# Predictions of a model fitted to DFT for real and hypothetical materials (not calculations)

ML-DFT-r2SCAN run on AgAu₂Nb (P1̄) finished: smallest principal plasma frequency = 4.31 eV
ML-DFT-r2SCAN run on ordered Hf₀.₂₅Ti₀.₇₅Rh₂ (R3m) finished: smallest principal plasma frequency = 3.02 eV
ML-DFT-r2SCAN run on Mo₆Sn₁₀Cu₅Al₁₅Nb₉ (Pmm2) finished: smallest principal plasma frequency = 1.19 eV
ML-DFT-r2SCAN run on ZrLu₃ (P6₃/mmc) finished: smallest principal plasma frequency = 2.52 eV
ML-r²SCAN+rVV10 run on ZnRuLa₂Sb (P4/mmm) finished: smallest principal plasma frequency = 3.62 eV
ML-DFT-r2SCAN run on KLa8Sc3C4 (Pbam) finished: smallest principal plasma frequency = 1.06 eV
ML-DFT-r2SCAN run on Y5Sc4Pd4 (I4/m) finished: smallest principal plasma frequency = 1.55 eV
ML-DFT-r2SCAN run on MgAg4Ga (C2/m) finished: smallest principal plasma frequency = 7.09 eV
ML-DFT-r2SCAN run on Pd₄Zr₃Mn (I4/mmm) finished: smallest principal plasma frequency = 3.45 eV
ML-DFT-r2SCAN run on Pd₅Ag₂₂Mg₃₃Sr₅ (Cm) finished: smallest principal plasma frequency = 3.83 eV
ML-DFT-r2SCAN run on FeRh₂La₅ (Pbam) finished: smallest principal plasma frequency = 1.75 eV
ML-DFT-r2SCAN run on Ti5Nb2Zr2 (C2/m) finished: smallest principal plasma frequency = 2.54 eV
ML-DFT-r2SCAN run on Al₈IrMg₂ (Cm) finished: smallest principal plasma frequency = 4.04 eV
ML-DFT-r2SCAN run on Y2Mn17C2 (P1) finished: smallest principal plasma frequency = 0.62 eV
ML-DFT-r2SCAN run on YZr2N6 (P6/mmm) finished: smallest principal plasma frequency = 3.12 eV
ML-r²SCAN+rVV10 run on RuNi₂Te₆ (P3̄1m) finished: smallest principal plasma frequency = 3.23 eV
ML-DFT-r2SCAN run on Sr₃S₂In₄ (C2/m) finished: smallest principal plasma frequency = 1.02 eV
ML-DFT-r2SCAN run on Ni₂FeCa (R3̄m) finished: smallest principal plasma frequency = 2.13 eV
ML-DFT-r2SCAN run on Au₅Sb₃ (Pbam) finished: smallest principal plasma frequency = 4.59 eV
ML-r²SCAN+rVV10 run on Ca₆CN₂ (C2/m) finished: smallest principal plasma frequency = 0.80 eV
ML-DFT-r2SCAN run on Y2Cu15Al2 (R-3m) finished: smallest principal plasma frequency = 4.10 eV
ML-DFT-r2SCAN run on Ta₁₂SrBa₃O₁₇ (Pmmn) finished: smallest principal plasma frequency = 0.84 eV
ML-DFT-r2SCAN run on Cu₁₀Co₃Mg₈ (P6̄m2) finished: smallest principal plasma frequency = 3.79 eV
ML-DFT-r2SCAN run on Zn₉La₂Sr (R3̄m) finished: smallest principal plasma frequency = 3.85 eV